According to ML-r2SCAN+rVV10, a (100) slab of P₄O₆ (phosphorus(III) oxide) [I4̄3m] has a surface energy γ of 0.1 J/m^2.
According to ML-r²SCAN, ScNi₂In (100) [Fm3̄m] has a surface energy γ of 1.9 J/m^2.